Calculated results with some random noise added

{"compound": "4H-SiC", "system": "complex formed by a P-on-C substitution and a B-on-Si substitution", "method": "approximate HSE", "remark": "B_Si–P_C(+1) can rearrange into a lower defect; B_Si–P_C(0) can rearrange into a lower defect; at or just beyond a band edge in HSE06", "(1+/0) defect level below the bottom of the conduction band [eV]": 3.24}
{"compound": "monoclinic HfO2", "space_group": "P2_1/c", "system": "complex formed by a Ti-on-Hf substitution and a Si-on-Hf substitution", "method": "approximate HSE", "Eb (Si_{Hf}^{0} + Ti_{Hf}^{1-} ⇌ (Si_{Hf}-Ti_{Hf})^{1-}, isolated defects minus complex) [eV]": 0.22}